Surrogate-model predictions

cubic Ta(111) on cubic PbTe(111) by estimated r2SCAN+rVV10 (remark: this method failed a lab check: work of separation) -> W_sep 2.46 J/m2
hexagonal PdTe(10-10) on tetragonal HfO2(100) by estimated r2SCAN+rVV10 (remark: this method failed a lab check: work of separation) -> W_sep 0.44 J/m2
P-3m1 Mg3Sb2(0001) on R-3m CdCl2(0001) by estimated r2SCAN+rVV10 -> W_sep 0.28 J/m2
Pm-3m YPd3(111) on P4/mmm PdHg(110) by estimated r2SCAN+rVV10 -> W_sep 2.56 J/m2
tetragonal PdHg(110) on orthorhombic Y3Ge5(001) by estimated r2SCAN+rVV10 -> W_sep 1.94 J/m2
cubic ZrMo2(111) on cubic ZrIr3(100) by estimated r2SCAN+rVV10 -> W_sep 6.14 J/m2
TiN(001) bonded to rutile-structured TiO2(101) by estimated r2SCAN+rVV10 (remark: this method failed a lab check: a work of adhesion's change between two substrates) -> W_sep 1.17 J/m2
Fm-3m TiN(100) on P6/mmm LaGa2(0001) by estimated r2SCAN+rVV10 -> W_sep 1.47 J/m2
orthorhombic RuB2(110) on hexagonal Nb4AlC3(0001) by estimated r2SCAN+rVV10 -> W_sep 5.24 J/m2
orthorhombic Si2CN4(100) on cubic Mg2Sn(111) by estimated r2SCAN+rVV10 -> W_sep 1 J/m2
cubic InP(100) on orthorhombic ThS2(100) by estimated r2SCAN+rVV10 -> W_sep 1.24 J/m2
Pm-3n Mo3Ge(111) on Fd-3m MgCu2(100) by estimated r2SCAN+rVV10 -> W_sep 3.35 J/m2
Pm-3n Nb3Ge(100) on P63/mmc Hf(10-10) by estimated r2SCAN+rVV10 -> W_sep 4.49 J/m2
orthorhombic BaSi2O5(100) on rhombohedral Sr2NI(10-14) by estimated r2SCAN+rVV10 -> W_sep 0.7 J/m2
Immm V3B4(110) on Cmce Ga(001) by estimated r2SCAN+rVV10 -> W_sep 2.64 J/m2
hexagonal AuSn(0001) on cubic Rh(110) by estimated r2SCAN+rVV10 -> W_sep 3.39 J/m2
I4/mmm NbGa3(001) on P21/c NdSe2(100) by estimated r2SCAN+rVV10 (remark: this method failed a lab check: work of separation) -> W_sep 1.3 J/m2
cubic TbZn(110) on tetragonal Ni2B(211) by estimated r2SCAN+rVV10 -> W_sep 3.39 J/m2
Na(110) bonded to Ta-terminated tungsten carbide-structured TaN(10−12) by estimated r2SCAN+rVV10 (remark: this method has passed no lab check, and failed one on pairs that react) -> W_sep 1.45 J/m2
monoclinic Y2Si2O7(110) on orthorhombic Ag3PS4(100) by estimated r2SCAN+rVV10 -> W_sep 0.59 J/m2
orthorhombic Cr3C2(001) on rhombohedral Sr3P2O8(01-12) by estimated r2SCAN+rVV10 (remark: this method failed a lab check: work of separation) -> W_sep 1.28 J/m2
P-6m2 NbN(10-10) on P63/mcm Ti5Si3(10-10) by estimated r2SCAN+rVV10 -> W_sep 4.13 J/m2
orthorhombic ZrO2(100) on tetragonal CaWO4(001) by estimated r2SCAN+rVV10 -> W_sep 2.3 J/m2
rhombohedral Mo3Te4(10-11) on cubic Pt(111) by estimated r2SCAN+rVV10 -> W_sep 1.82 J/m2